Rough figures, taken from calculations and perturbed at random

approximate HSE06 predicts that bromine interstitial migration in Si (q=+1) (remark: The program warned of excitonic_instability at the lowest form or on the highest hop, so an electronic state may not be the lowest; At the highest saddle the closed shell isn't the lowest electronic state; If the spin changes on the way, to 2 unpaired electrons, the barrier in r2SCAN in the smaller cell could be as low as 1.60 eV) has a migration barrier for 3D diffusion of 1.46 eV.

approximate r2SCAN predicts that vacancy-assisted diffusion of substitutional nitrogen on sulfur sites in bulk 2H-MoS2 (P6_3/mmc) (q=-1, unpaired electrons: 2) has an E_m in the (0 0 1) plane of 2.81 eV.

approximate HSE06 gives Ge migration by the interstitial mechanism in In2O3 (Ia-3) (bixbyite, charge +4) (remark: r2SCAN's barrier changed by -0.67 eV from the smaller supercell to the larger, so it may not be converged in the cell's size) a migration barrier for 3D diffusion of 1.01 eV.

approximate HSE06 predicts that Hf on Al's site next to S on N's site in wurtzite AlN (P63mc) has a (+/0) donor level above the valence band of 4.52 eV.

approximate HSE06 predicts that the complex formed by a tantalum-for-zirconium substitution and a carbon-for-oxygen substitution in baddeleyite (ZrO2) has a pair binding energy for neutral pair from neutral constituents (energy released on pairing) of 2.45 eV.

approximate HSE06 predicts that a silicon antisite on the hafnium site in HfSiO4 (I4_1/amd) has a (+/0) donor level below the conduction band of 6.3 eV.

approximate HSE06 gives the complex formed by the indium vacancy and a sulfur-for-arsenic substitution in CuAu-I ordered In0.5Ga0.5As (an ordered alloy) a (-/2-) double acceptor level above the valence band of 0.24 eV.

approximate HSE06 predicts that the complex formed by magnesium at a substitutional site and magnesium at a substitutional site in diamond (C) has a pair binding energy for neutral pair from neutral constituents (energy released on pairing) of 2.87 eV.